formula & space group & theory & bulk modulus K [GPa] \\
\hline
HgMnF4 & P21/c & ML-r2SCAN+U & 78 \\